These calculated values have been blurred a little, so none is exact

approximate HSE06 predicts that chlorine at the oxygen position adjacent to scandium at the zirconium position (Cl_O–Sc_Zr) in monoclinic ZrO2 (P21/c) (remark: the host may rearrange around Cl_O–Sc_Zr(+4); the host may rearrange around Cl_O(+3); the host may rearrange around Sc_Zr(+1)) has a binding energy (positive if they attract) (Cl_O(+3) + Sc_Zr(+1) → Cl_O–Sc_Zr(+4)) of 0.85 eV.
approximate HSE06 gives yttrium at the aluminum position adjacent to yttrium at the aluminum position (Y_Al–Y_Al) in sapphire (Al2O3) a binding energy (positive if they attract) (between neutral defects) of -0.2 eV.
approximate HSE06 predicts that niobium at the hafnium position adjacent to silicon at the hafnium position (Nb_Hf–Si_Hf) in monoclinic HfO2 (P21/c) has a binding energy (positive if they attract) (Nb_Hf(+1) + Si_Hf(0) → Nb_Hf–Si_Hf(+1)) of 0.28 eV.
approximate HSE06 predicts that Zn on Si's site next to interstitial C in diamond cubic Si (Fd-3m) (remark: Zn_Si–C_i can rearrange into a lower defect) has a binding energy (positive if they attract) (Zn_Si(-2) + C_i(0) → Zn_Si–C_i(-2)) of 0.82 eV.
approximate HSE06 predicts that sulfur at the nitrogen position adjacent to zirconium at the aluminum position (S_N–Zr_Al) in AlN has a transition level below conduction band (+2/+1) of 2.36 eV.
approximate HSE06 gives the silicon vacancy adjacent to fluorine in an interstitial position (V_Si–F_i) in 4H-SiC (remark: v_Si–F_i can rearrange into a lower defect; v_Si can rearrange into a lower defect) a binding energy (positive if they attract) (v_Si(-1) + F_i(+1) → v_Si–F_i(0)) of 4.27 eV.
approximate HSE06 gives F on O's site next to a vacancy of La in hexagonal La2O3 (P-3m1) (remark: F_O–v_La can rearrange into a lower defect) a transition level above valence band (-3/-4) of 5.44 eV.
approximate HSE06 gives boron at the silicon position adjacent to carbon at the silicon position (B_Si–C_Si) in zincblende SiGe (an ordered alloy) (remark: B_Si–C_Si(-1) can rearrange into a lower defect; B_Si(-1) can rearrange into a lower defect; C_Si(0) can rearrange into a lower defect) a binding energy (positive if they attract) (B_Si(-1) + C_Si(0) → B_Si–C_Si(-1)) of -0.1 eV.
approximate HSE06 predicts that gallium on the zinc site adjacent to magnesium at the zinc position (Ga_Zn–Mg_Zn) in ZnGaInO4 (P2/m) (an ordered alloy) has a binding energy (positive if they attract) (Fermi level at the valence band's top) of 0.22 eV.
approximate HSE06 predicts that aluminum at the hafnium position adjacent to the oxygen vacancy (Al_Hf–V_O) in ZrHfO4 (Pc) (an ordered alloy) has a transition level above valence band (0/-1) of 4.98 eV.
approximate HSE06 gives gallium at the indium position adjacent to zirconium at the indium position (Ga_In–Zr_In) in bixbyite In2O3 a binding energy (positive if they attract) (between neutral defects) of -0.06 eV.